Cu5Nb10Ni6O40Ra4 (C2/c, monoclinic) by ML-HSE → predicted minimum direct band gap 3.19 eV
Ag3S5Sc2TaTe2 (P63mc, hexagonal) by ML-HSE06+D3 → predicted minimum direct band gap 1.45 eV